Machine-learning estimates, not calculations

{"formula": "orthorhombic WP2(010)/orthorhombic Ta5B6(010) junction", "xc": "ML-predicted r2SCAN+rVV10", "interfacial work of separation [J m-2]": 2.8}